Values estimated by a neural network for real and hypothetical materials (not simulated directly)

Zn2TiO4 [P4122] by ML-r²SCAN → enthalpy of formation -2.35 eV per atom
Pt2CuSn [P321], (10-10) surface by ML-BEEF-vdW, on RPBE's structures → energy of adsorption E_ad of sulfur at the BEEF-vdW level -0.84 eV